Rough figures, taken from calculations and perturbed at random

{"compound": "zircon-type HfSiO4", "space_group": "I41/amd", "system": "diffusion of interstitial In, 1+ charge state", "method": "approximate DFT (r2SCAN)", "migration energy (E_m) parallel to [0 0 1] [eV]": 0.11}